Estimates for ideal, clean interfaces

film of R-3m LiPb(11-20) on P6/mmm tantalum diboride (10-11) by ML-estimated r2SCAN+rVV10 -> work of separation 1.5 J/m^2
Cm B4C(010) on Fm-3m KCl(100) by ML-estimated r2SCAN+rVV10 -> work of separation 0.3 J/m^2
film of Pnma dinickel silicide (100) on Pnma strontium zinc oxide (100) by ML-estimated r2SCAN+rVV10 (remark: this method failed a lab check: work of separation) -> work of separation 1.5 J/m^2
film of I4/mmm titanium trialuminide (001) on Pm-3m TmAu(100) by ML-estimated r2SCAN+rVV10 -> work of separation 3 J/m^2
film of Im-3m tungsten(100) on Pca21 zirconia(100) by ML-estimated r2SCAN+rVV10 (remark: this method failed a lab check: work of separation) -> work of separation 2.7 J/m^2
film of P4/mmm Ba2Nb5O9(001) on Pm-3m FeNi3(110) by ML-estimated r2SCAN+rVV10 -> work of separation 2.2 J/m^2
film of I4/mmm TaNi2(112) on I-42m copper zinc germanium sulfide (110) by ML-estimated r2SCAN+rVV10 (remark: this method failed a lab check: work of separation) -> work of separation 2.4 J/m^2
film of P21/m tantalum trisulfide (10-2) on F-43m aluminum arsenide (110) by ML-estimated r2SCAN+rVV10 (remark: this method failed a lab check: work of separation) -> work of separation 0.3 J/m^2
film of P63/mmc PtSb(10-11) on P42/mnm magnesium fluoride (100) by ML-estimated r2SCAN+rVV10 (remark: this method failed a lab check: work of separation) -> work of separation 0.4 J/m^2
film of Pnma sodium magnesium fluoride (001) on Pnma gadolinium aluminate (001) by ML-estimated r2SCAN+rVV10 -> work of separation 2.4 J/m^2
Pnma Ir2Si(100) on P-3m1 La2O2S(01-11) by ML-estimated r2SCAN+rVV10 (remark: this method failed a lab check: work of separation) -> work of separation 1.9 J/m^2
film of Pm-3n trimolybdenum silicide (100) on P42/mnm ruthenium dioxide (110) by ML-estimated r2SCAN+rVV10 -> work of separation 3.7 J/m^2
film of Pm-3m ErMg(100) on Fm-3m diiridium phosphide (110) by ML-estimated r2SCAN+rVV10 -> work of separation 4.2 J/m^2
film of Im-3m niobium(110) on P-43m copper tantalum selenide (110) by ML-estimated r2SCAN+rVV10 (remark: this method failed a lab check: work of separation) -> work of separation 1.7 J/m^2
film of Fm-3m copper(111) on F-43m zinc sulfide (111)A by ML-estimated r2SCAN+rVV10 (remark: this method failed a lab check: work of separation) -> work of separation 1.2 J/m^2
Pm-3m ThRh3(100) on Pm-3m TiRe(100) by ML-estimated r2SCAN+rVV10 -> work of separation 5.9 J/m^2
Cmcm YGe(111) on P42/mnm RuO2(101) by ML-estimated r2SCAN+rVV10 -> work of separation 3 J/m^2
film of Pnma thorium diselenide (101) on F-43m cadmium selenide (110) by ML-estimated r2SCAN+rVV10 -> work of separation 0.5 J/m^2
film of Fm-3m platinum(111) on Fm-3m magnesium selenide (100) by ML-estimated r2SCAN+rVV10 (remark: this method failed a lab check: work of separation) -> work of separation 1.3 J/m^2
cobalt aluminide (110)/orthorhombic perovskite-structured yttrium orthoaluminate (100) stack by ML-estimated r2SCAN+rVV10 (remark: this method failed a lab check: a work of adhesion's change between two substrates) -> work of separation 1.5 J/m^2
film of Im-3m niobium(110) on I4/mcm pentavanadium trisilicide (110) by ML-estimated r2SCAN+rVV10 -> work of separation 4.6 J/m^2
film of Pnma dicalcium stannide (001) on R-3c gallium oxide (01-12) by ML-estimated r2SCAN+rVV10 -> work of separation 1.6 J/m^2
Pm-3m ThRh3(111) on P42/mnm TaO2(100) by ML-estimated r2SCAN+rVV10 -> work of separation 2.4 J/m^2
film of Fm-3m vanadium nitride (100) on Im-3m tungsten(110) by ML-estimated r2SCAN+rVV10 -> work of separation 3 J/m^2
gold(001)/B-terminated CuAl2-structured ditungsten boride (001) stack by ML-estimated r2SCAN+rVV10 (remark: this method has passed no lab check, and failed one on pairs that react) -> work of separation 2.7 J/m^2
P4132 Mo3Al2C(110) on Pn-3m Ag2O(110) by ML-estimated r2SCAN+rVV10 (remark: this method failed a lab check: work of separation) -> work of separation 4 J/m^2
Imma BaPbO3(100) on R-3c ScBO3(10-11) by ML-estimated r2SCAN+rVV10 -> work of separation 1.1 J/m^2
Pm-3m LaZn(100) on Fm-3m TaN(100) by ML-estimated r2SCAN+rVV10 -> work of separation 2.1 J/m^2
film of Imma nickel ferrite (100) [spinel (110)] on F-43m boron arsenide (110) by ML-estimated r2SCAN+rVV10 -> work of separation 1.7 J/m^2
film of Imma BaAg2(011) on Fm-3m lead selenide (100) by ML-estimated r2SCAN+rVV10 (remark: this method failed a lab check: work of separation) -> work of separation 0.8 J/m^2
film of R-3m copper indium oxide (01-12) on P-4m2 InGaAs2(100) [zincblende (110)] by ML-estimated r2SCAN+rVV10 -> work of separation 1.2 J/m^2
film of Fddd scandium(III) sulfide (001) on R-3m RbTbSe2(10-14) by ML-estimated r2SCAN+rVV10 -> work of separation 0.6 J/m^2